About these data: all values are estimated by a machine-learned model of the named method and are neither calculated nor measured. Some random noise has been added.

If ML-estimated r2SCAN+rVV10 is used for the Mo(110)/Pd-ended PdCoO2(0001) interface after the addition of 5.8 atoms of B per square nanometre (remark: this method has passed no lab check, and failed one on pairs that react), the resulting relaxed work of separation (cost per unit area of detaching the film, with the impurity on the more favourable face) is 5.5 J m-2.
Within ML-estimated HSE06, the binding energy (cost of moving the two defects far apart, all species neutral) for WSe2 monolayer containing the Na-on-W substitution and Pd at a site normally held by W as nearest neighbours comes to 1.6 eV.
This section concerns the N_i-Ta_Si complex in Si, whose pair binding energy (neutral pair from neutral constituents, isolated defects minus complex) in ML-estimated HSE06 is about 2.8 eV.
According to ML-estimated HSE06, the binding energy Eb (neutral pair from neutral constituents, energy cost of separating the pair) for La on Ga's site next to Si on Ga's site in β-Ga2O3 (C2/m) equals 0.44 eV.
We report the ML-estimated HSE06 binding energy E_b (neutral defects, energy released on pairing) for As on N's site next to B on Si's site in beta-Si3N4 (P63/m) as 2.22 eV.
When a Ru–Ru defect pair (Ru_i–Ru_i) in diamond-cubic germanium (Fd-3m) is treated with ML-estimated HSE06, the binding energy (positive if they attract) (between neutral defects) is about 1.44 eV.
Within ML-estimated HSE06, the binding energy (positive if they attract) (between neutral defects) for Bi on As's site next to interstitial Hf in CuAu-I ordered InGaAs2 (P-4m2, an ordered alloy) comes to 0.4 eV.
With ML-estimated r2SCAN+rVV10, the work of adhesion (energy per area to part the interface into relaxed surfaces, leaving the impurity where the energy is lower) for an overlayer of In(101) on NiSi2(110) with 1/2 ML of S at the buried interface (remark: this method has passed no lab check, and failed one on pairs that react) is 0.97 J m-2.
According to ML-estimated r2SCAN, the relaxed film-substrate work of separation for the Ag(111)/Zr-ended ZrB2(0001) interface with 6.6e14 atoms/cm² of C (remark: not checked against measurements) equals 2.1 J m-2.
For a nearest-neighbor Cl_i–Ca_Si pair in sinoite (Si2N2O), the E_bind (isolated defects minus complex) for neutral defects at the ML-estimated HSE06 level of theory is 2.6 eV.
Based on ML-estimated HSE06, the binding energy (positive if they attract) (between neutral defects) for a nearest-neighbor V_Si–Be_Si pair in zinc-blende Si₀.₅Ge₀.₅ (long-range-ordered alloy) is estimated at about 0.7 eV.
System: TiAl(101) on BeAl2O4(101) with Cr at a coverage of 0.50 ML between them (remark: this method failed a lab check: a work of adhesion's change between two substrates); functional: ML-estimated r2SCAN+rVV10; work of separation (relaxed separated slabs minus the joined interface, per unit area, with the impurity on its preferred side): 1.67 J m-2.
For Nb on Si's site next to Sr on Si's site in diamond cubic Si (Fd-3m), the ML-estimated HSE06 binding energy (positive if they attract) (between neutral defects) is about 3.6 eV.
The short answer is that the ML-estimated r2SCAN interface segregation energy (referenced to the dopant inside the semiconductor, negative if the best interface site attracts it) for the Pt2Si/SiGe(100) interface with Nb at an interstitial site (remark: an idealized interface) is -0.6 eV.
ML-estimated HSE06 puts the binding energy (positive if they attract) (between neutral defects) for H on S's site next to interstitial Fe in 2H-MoS2 (P63/mmc) at about 0.2 eV.
For the best-site segregation energy (interface minus semiconductor interior) of the Al-on-Si substitution located at the SiGe3(001)/a-Y0.9Hf0.1O1.55 boundary (remark: an idealized interface; a learned potential made the glass), ML-estimated r2SCAN yields -0.7 eV.
[ML-estimated HSE06] The association energy for neutral pair from neutral constituents (isolated defects minus complex) for bismuth replacing aluminum next to sulfur replacing nitrogen in wurtzite AlN (P6_3mc) is 0.7 eV.
We report the ML-estimated HSE06 incremental interstitial binding energy for a single Zn interstitial bound to a monovacancy with two Ge substituted in its first shell in Si (remark: all defects neutral) as about 5.64 eV.
